ML-r2SCAN+rVV10 shifted to the HSE06 gap gives RbCl5 (space group Cm) a direct absorption at 589 nm of 0.0 per μm.
ML-r2SCAN shifted to the HSE06 gap+SOC gives Ag3CrSb2S6 (space group P-1) a direct absorption at 589 nm of 9.1 per μm.
ML-r2SCAN+rVV10 shifted to the HSE06 gap gives PaNaRb2Se4 (space group P2/m) a direct absorption at 589 nm of 0.0 per μm.
ML-r2SCAN shifted to the HSE06 gap gives TiC2 (space group I4/mmm) a direct absorption at 589 nm of 15.8 per μm.
ML-r2SCAN shifted to the HSE06 gap gives TaAg2KS4 (space group Ama2) a direct absorption at 589 nm of 0.0 per μm.
ML-r2SCAN shifted to the HSE06 gap predicts that Cs4Sb2O9 (space group C2/c) has a direct absorption at 589 nm of 0.0 per μm.
ML-r2SCAN+rVV10 shifted to the HSE06 gap predicts that ZnLuCsSe3 (space group Cmcm) has a direct absorption at 589 nm of 0.0 per μm.
ML-r2SCAN+rVV10 shifted to the HSE06 gap gives C40H26Br2 (space group C2) a direct absorption at 589 nm of 0.0 per μm.
ML-r2SCAN+rVV10 shifted to the HSE06 gap gives HfAu2Cs2Te4 (space group C2/m) a direct absorption at 589 nm of 8.9 per μm.
ML-r2SCAN shifted to the HSE06 gap gives ThBe4N4 (space group I422) a direct absorption at 589 nm of 0.0 per μm.
ML-r2SCAN+rVV10 shifted to the HSE06 gap predicts that C26H34N2O4 (space group P1) has a direct absorption at 589 nm of 0.0 per μm.
ML-r2SCAN+U shifted to the HSE06 gap gives Gd4CoAl7O18 (space group P2) a direct absorption at 589 nm of 0.0 per μm.
ML-r2SCAN shifted to the HSE06 gap gives Ti3In3ScO12 (space group Pc) a direct absorption at 589 nm of 0.0 per μm.
ML-r2SCAN shifted to the HSE06 gap predicts that Ag6OS2 (space group C2/m) has a direct absorption at 589 nm of 13.7 per μm.
ML-r2SCAN+U shifted to the HSE06 gap predicts that TlCrSe2O8 (space group P-3) has a direct absorption at 589 nm of 0.0 per μm.
ML-r2SCAN+rVV10 shifted to the HSE06 gap gives BaLaAgTe2S (space group P-1) a direct absorption at 589 nm of 0.6 per μm.
ML-r2SCAN+rVV10 shifted to the HSE06 gap predicts that ScSbS4 (space group P-1) has a direct absorption at 589 nm of 4.2 per μm.
ML-r2SCAN+rVV10 shifted to the HSE06 gap gives ScIClO2F6 (space group P-1) a direct absorption at 589 nm of 0.0 per μm.
ML-r2SCAN+rVV10 shifted to the HSE06 gap predicts that NiH2C4PO4 (space group Cmce) has a direct absorption at 589 nm of 0.0 per μm.
ML-r2SCAN shifted to the HSE06 gap+SOC predicts that TlNdSr4Br2O12 (space group P-1) has a direct absorption at 589 nm of 0.0 per μm.
ML-r2SCAN shifted to the HSE06 gap+SOC gives GaRbPo2 (space group I4/mcm) a direct absorption at 589 nm of 23.2 per μm.
ML-r2SCAN shifted to the HSE06 gap predicts that TaHfInO6 (space group P-31c) has a direct absorption at 589 nm of 0.0 per μm.
ML-r2SCAN+rVV10 shifted to the HSE06 gap predicts that C16H12CdGe10S2 (space group P-1) has a direct absorption at 589 nm of 0.0 per μm.
ML-r2SCAN shifted to the HSE06 gap predicts that TlFe(NO2)3 (space group R3) has a direct absorption at 589 nm of 0.0 per μm.